Machine-learning estimates for known or invented materials

With ML-r²SCAN+rVV10, we obtain for monolayer ZrS3 on VS2 a W_ad (unrelaxed) of 0.29 J m-2. Calculations on Sb2MoO6 in #162 with ML-r²SCAN+U yield a m_e* of 1.49 m₀. Calculations on Ca migration by the vacancy mechanism in CaZrO3 in Amm2 (charge: 2, path: the easiest) with ML-r²SCAN on a learned potential's paths yield a migration energy barrier of 2.14 eV. Calculations on the amorphous Al2O3/MnW interface with ML-r²SCAN (remark: a learned potential made the glass) yield a W_sep (unrelaxed) of 2.53 J m-2. With ML-r²SCAN+rVV10, we obtain for the Nb2CS2–single-layer ZrSe2 interface a W_ad (unrelaxed) of 0.27 J m-2. Calculations on a C atom occupying an As lattice site (CAs) in AgIn3As2Se2 in #115 with ML-HSE (remark: further charges may be stable) yield a trap level E_t − E_v (0/-1) of 0.03 eV. Calculations on Hg0.5625Zn0.125Mg0.3125Se0.625Te0.375/Al0.875Ga0.125Sb on GaSb(001) with ML-HSE06 + SOC (remark: this method failed a lab check) yield a valence band step from Al0.875Ga0.125Sb to Hg0.5625Zn0.125Mg0.3125Se0.625Te0.375 of -0.57 eV. With ML-HSEsol, we obtain for Co3Ga5C6 (cobalt gallium carbide) in #8 an estimated bandgap energy of 0.00 eV. With ML-r²SCAN+rVV10 with HSE06 band edges, we obtain for Ir(111) on InTaO4(010) (wolframite structure) an n-SBH of 2.03 eV. Calculations on the (301) face of Ti4N5 (titanium nitride) in #69 with ML-r²SCAN yield a workfunction of 3.75 eV. With ML-r²SCAN+D4, we obtain for Nb3In6Te13 (niobium indium telluride) in #224 a rigidity modulus of 14.7 GPa. Calculations on the (21-30) face of CsSbO3 in #182 with ML-r²SCAN+rVV10 yield an E_vac − E_VBM of 4.90 eV.